Surrogate-model predictions (not calculations):

Calculations on Ag5TcO6 (C2/m) with ML-DFT (r2SCAN) yield a cohesive energy with SOC of 3.75 eV per atom. With ML-DFT (r2SCAN), we obtain for CoWGe4 (No. 12) a cohesive energy with SOC of 4.44 eV per atom. Calculations on Sr3Te2F2 (P31m) with ML-r²SCAN+rVV10 yield a cohesive energy with SOC of 4.61 eV per atom. With ML-DFT (r2SCAN), we obtain for Sc5Mn2O12 (No. 12) a cohesive energy with SOC of 6.30 eV per atom. With ML-r²SCAN+rVV10, we obtain for SrCuSnSb (Cmcm) a cohesive energy with SOC of 3.56 eV per atom. Calculations on AuRhO2 (No. 166) with ML-DFT (r2SCAN) yield a cohesive energy with SOC of 4.24 eV per atom. Calculations on Ir2ZnGa (P4/mmm) with ML-DFT (r2SCAN) yield a cohesive energy with SOC of 4.63 eV per atom. With ML-r²SCAN+rVV10, we obtain for K3YNp2S6 (No. 12) a cohesive energy with SOC of 4.86 eV per atom. With ML-DFT (r2SCAN), we obtain for La4Si2C (No. 139) a cohesive energy with SOC of 5.13 eV per atom. Calculations on Cs2Sn(SO4)2 (No. 166) with ML-DFT (r2SCAN) yield a cohesive energy with SOC of 4.32 eV per atom. With ML-DFT (r2SCAN), we obtain for BaPb2As2 (R-3m) a cohesive energy with SOC of 2.96 eV per atom. With ML-DFT (r2SCAN), we obtain for ScPt5P (P4/mmm) a cohesive energy with SOC of 5.62 eV per atom. Calculations on In2GaI3 (No. 71) with ML-r²SCAN+rVV10 yield a cohesive energy with SOC of 2.29 eV per atom. With ML-DFT (r2SCAN), we obtain for CaTeO3 (P41) a cohesive energy with SOC of 4.58 eV per atom. With ML-DFT (r2SCAN), we obtain for Sr2CuS2F2 (No. 12) a cohesive energy with SOC of 4.69 eV per atom. Calculations on Y6ZnSe3S2 (No. 12) with ML-r²SCAN+rVV10 yield a cohesive energy with SOC of 5.32 eV per atom. With ML-DFT (r2SCAN), we obtain for NaLiTe4PbO12 (No. 148) a cohesive energy with SOC of 3.67 eV per atom. With ML-DFT (r2SCAN), we obtain for Nb2Cr3Al (No. 194) a cohesive energy with SOC of 4.47 eV per atom. With ML-r²SCAN+rVV10, we obtain for IrBi4H2 (No. 12) a cohesive energy with SOC of 2.74 eV per atom. Calculations on xenotime-type DyAsO4 with ML-DFT (r2SCAN) yield a cohesive energy with SOC of 5.69 eV per atom. Calculations on MgZn2S3 (No. 43) with ML-r²SCAN+rVV10 yield a cohesive energy with SOC of 3.57 eV per atom. With ML-DFT (r2SCAN), we obtain for Ti2BPt (No. 51) a cohesive energy with SOC of 6.06 eV per atom. Calculations on Mg7InGe2 (No. 139) with ML-DFT (r2SCAN) yield a cohesive energy with SOC of 2.35 eV per atom. With ML-DFT (r2SCAN), we obtain for Rh3Ir3Pd (No. 148) a cohesive energy with SOC of 5.57 eV per atom. With ML-DFT (r2SCAN), we obtain for Pd2IrCu (No. 25) a cohesive energy with SOC of 4.62 eV per atom. With ML-r²SCAN+rVV10, we obtain for Sr6BiSe2I3 (No. 12) a cohesive energy with SOC of 3.63 eV per atom. With ML-r²SCAN+rVV10, we obtain for SeSn3C2 (No. 12) a cohesive energy with SOC of 4.65 eV per atom. Calculations on Zr6BSb2 (No. 189) with ML-DFT (r2SCAN) yield a cohesive energy with SOC of 5.68 eV per atom. With ML-DFT (r2SCAN), we obtain for BaCd2TeSe2O4 (No. 143) a cohesive energy with SOC of 3.56 eV per atom. Calculations on RbTlCaI6 (No. 149) with ML-r²SCAN+rVV10 yield a cohesive energy with SOC of 2.44 eV per atom. With ML-DFT (r2SCAN), we obtain for Sr2La3Tm4Mg6 (No. 12) a cohesive energy with SOC of 2.84 eV per atom. Calculations on BiSc6Se5 (No. 12) with ML-DFT (r2SCAN) yield a cohesive energy with SOC of 4.79 eV per atom.